Estimates, from a fitted model

Columns: ML-estimated volume per atom [Å³]; ML-estimated thermal conductivity λ [W m⁻¹ K⁻¹]; ML-estimated formation enthalpy per atom [eV per atom]; ML-estimated Debye temperature [kelvin]; ML-estimated highest Γ-point phonon frequency [cm⁻¹]
Na₃Rb₅SiTe₃S₃ is 33.5, 0.55, -1.17, 162, 460
TiNa₅As₃ is 24.5, 1.70, -0.66, 262, 320
As₂CdP₆O₂₁ is 12.60, 2.66, -2.11, 459, 1300
Mn₂SeMoO₇ is 13.89, 1.59, -1.76, 322, 940
Rb₅P₂H₁₃C₄O₁₆ is 12.45, 0.78, -1.48, 270, 3100
MoNiH₁₂O₆F₆ is 9.27, 1.88, -1.49, 362, 2800
Ni₀.₈Mn₀.₂CN₂ (space group No. 63) is 10.60, 7.3, 0.04, 469, 2000
CoZn₂Tl₂ is 19.15, 15.6, 0.04, 199, 240
Cd₀.₈Mg₀.₂Sb is 28.3, 1.35, -0.13, 182, 220
SrZrNaF₇ is 14.11, 1.43, -3.91, 344, 580